Learned estimates of DFT results.

crystal	space group	system	theory	remark	result
PtSi(101) contact to Mg4Nb2O9(0001), coincidence cell 2	-	-	ML-r²SCAN+rVV10 with HSE06 band edges	this method failed a lab check	electron injection barrier 2.2 eV
cubic CdS(110)/SiC2N4(110) interface	-	-	ML-r²SCAN+rVV10 with HSE06 band edges	-	valence band offset Ev(film) − Ev(substrate) 0.7 eV
HoRh(110) deposited on TaSe3(10-2)	-	-	ML-r²SCAN+rVV10	this method failed a lab check	work of separation (WoS) 1.8 J m⁻²
AuI(001)/CaMoO4(112) interface	-	-	ML-r²SCAN+rVV10 with HSE06 band edges	-	valence band offset Ev(film) − Ev(substrate) 3.0 eV
SrCuGe	Pnma	(100) face	ML-r²SCAN	-	E_vac − EF 2.0 eV
amorphous Hf95Sc5 oxide	-	-	ML-r²SCAN with HSE06's shift	a learned potential made the glass; this method failed a lab check	estimated optical gap E_opt from Tauc extrapolation 5.5 eV
MgZr6Ga3C8	Pm	-	ML-r²SCAN	-	estimated band gap 0.0 eV
C5H6NO3P	Pna21	N vacancy hopping, ion charge: 2, path: the easiest	ML-HSE06 on a learned potential's paths	-	barrier height for migration 1.5 eV
amorphous Ge48Ta41Sn11 oxide	-	-	ML-r²SCAN+rVV10	a learned potential made the glass	mass density 5.7 g/cm³
amorphous Se42Te58	-	-	ML-r²SCAN	a learned potential made the glass	low-frequency dielectric constant 27
Be(0001)/ZnTiO3(0001) (ilmenite structure)	-	-	ML-r²SCAN+rVV10 with HSE06 band edges	-	electron injection barrier 2.6 eV
Be4Te3Se	P-4m2	-	ML-r²SCAN	-	direction-averaged phonon thermal conductivity of the isotopically pure crystal at 300 K from the Boltzmann transport equation with r2SCAN 59 W/(m K)
Ge5Si3O16	C2	-	ML-r²SCAN	-	conduction-band effective mass 0.5 m0
HgBe2Te3	Fdd2	-	ML-r²SCAN	-	optical dielectric constant calculated with r2SCAN 8
Sr3Li6CaSi3O13	I-42m	-	an ML model of an optimally tuned hybrid	-	estimated band gap 8.3 eV
V2GaSn	I4/mcm	Sn_i diffusion, path: the easiest	ML-r²SCAN on a learned potential's paths	-	barrier height for migration 0.3 eV